Estimated by a model fitted to DFT

rock-salt ThSe(100) deposited on hexagonal YB2(11-20) by ML-r2SCAN+rVV10 → work of separation (WoS) 1.87 J/m²
cubic FeNi3(111) deposited on columbite MgNb2O6(100) by ML-r2SCAN+rVV10 (remark: this method failed a lab check: work of separation) → work of separation (WoS) 0.81 J/m²
loellingite FeAs2(010) deposited on rhombohedral Ga2O3(0001) by ML-r2SCAN+rVV10 → work of separation (WoS) 0.51 J/m²
Pm-3m TmIn3(110) on Fm-3m DyH2(111) by ML-r2SCAN+rVV10 → work of separation (WoS) 1.44 J/m²
monoclinic TiO(20-1) deposited on C49 ZrSi2(021) by ML-r2SCAN+rVV10 → work of separation (WoS) 2.08 J/m²
orthorhombic NiSi(111) deposited on bcc V(110) by ML-r2SCAN+rVV10 → work of separation (WoS) 5.06 J/m²
cubic ZrN(100) deposited on trigonal CdAs2O6(10-10) by ML-r2SCAN+rVV10 (remark: this method failed a lab check: work of separation) → work of separation (WoS) 3.51 J/m²
P4/mmm NbIr(101) on Cmcm CrB(010) by ML-r2SCAN+rVV10 → work of separation (WoS) 5.23 J/m²
α-Ti3SiC2(0001) deposited on rhombohedral In6WO12(0001) by ML-r2SCAN+rVV10 (remark: this method failed a lab check: work of separation) → work of separation (WoS) 3.78 J/m²
P63/mmc InSe(0001) on Fddd RuAl2(001) by ML-r2SCAN+rVV10 → work of separation (WoS) 0.62 J/m²
TaN(10-10) (P-62m) deposited on antiperovskite Ti3AlN(111) by ML-r2SCAN+rVV10 → work of separation (WoS) 6.04 J/m²
A15 Nb3Te(111) deposited on trigonal Sm2O2S(0001) by ML-r2SCAN+rVV10 (remark: this method failed a lab check: work of separation) → work of separation (WoS) 2 J/m²
TiSi-terminated Ti5Si3(10−11) (Mn5Si3 structure)/V(110) interface by ML-r2SCAN+rVV10 (remark: this method has passed no lab check, and failed one on pairs that react) → interfacial cleavage energy 3.94 J/m²
cubic RuAl(100) deposited on monoclinic NdS2(010) by ML-r2SCAN+rVV10 (remark: this method failed a lab check: work of separation) → work of separation (WoS) 2.93 J/m²
tetragonal AlInAs2(100) [zincblende (110)] deposited on tetragonal AgInSe2(110) by ML-r2SCAN+rVV10 → work of separation (WoS) 1.38 J/m²
rock-salt LaBi(100) deposited on orthorhombic BaSiO3(001) by ML-r2SCAN+rVV10 (remark: this method failed a lab check: work of separation) → work of separation (WoS) 0.86 J/m²
cubic Fe(110) deposited on hexagonal SrIn2P2(0001) by ML-r2SCAN+rVV10 (remark: this method failed a lab check: work of separation) → work of separation (WoS) 2.06 J/m²
rock-salt InTe(100) deposited on monoclinic NdS2(100) by ML-r2SCAN+rVV10 (remark: this method failed a lab check: work of separation) → work of separation (WoS) 0.55 J/m²
WC-type MoP(10-10) deposited on tetragonal Ba2PbO4(110) by ML-r2SCAN+rVV10 (remark: this method failed a lab check: work of separation) → work of separation (WoS) 1.72 J/m²
cubic GaP(110) deposited on tetragonal Bi2O2Se(112) by ML-r2SCAN+rVV10 → work of separation (WoS) 0.74 J/m²
P4mm BaTiO3(210) on R-3m SrZrN2(10-14) by ML-r2SCAN+rVV10 → work of separation (WoS) 1.57 J/m²
orthorhombic FeAl6(001) deposited on trigonal Ge2Sb2Te5(0001) by ML-r2SCAN+rVV10 (remark: this method failed a lab check: work of separation) → work of separation (WoS) 0.91 J/m²
Pm-3m Sr3SnO(100) on Fm-3m HoS(100) by ML-r2SCAN+rVV10 → work of separation (WoS) 1.04 J/m²
I41md NbP(001) on I41/amd HfSiO4(101) by ML-r2SCAN+rVV10 (remark: this method failed a lab check: work of separation) → work of separation (WoS) 2.03 J/m²
orthorhombic HfSi2(010) deposited on tetragonal PdS(101) by ML-r2SCAN+rVV10 (remark: this method failed a lab check: work of separation) → work of separation (WoS) 2.65 J/m²
rhombohedral SrSn2As2(0001) deposited on hexagonal Cr2AlC(0001) by ML-r2SCAN+rVV10 → work of separation (WoS) 1.87 J/m²
rhombohedral Pt3Te4(0001) deposited on tetragonal BaS3(100) by ML-r2SCAN+rVV10 (remark: this method failed a lab check: work of separation) → work of separation (WoS) 0.41 J/m²
monoclinic MoO2(010) deposited on tetragonal CuAl2(211) by ML-r2SCAN+rVV10 → work of separation (WoS) 1.86 J/m²
orthorhombic BaH2(100) deposited on perovskite CaSnO3(010) by ML-r2SCAN+rVV10 → work of separation (WoS) 2.15 J/m²
MAX-phase Ti2AlN(10-10) deposited on tetragonal ScPO4(110) by ML-r2SCAN+rVV10 (remark: this method failed a lab check: work of separation) → work of separation (WoS) 0.88 J/m²
Fm-3m TbTe(100) on P63/mmc Er(0001) by ML-r2SCAN+rVV10 → work of separation (WoS) 1.7 J/m²
cubic TiRu(110) deposited on cubic HfW2(110) by ML-r2SCAN+rVV10 → work of separation (WoS) 5.15 J/m²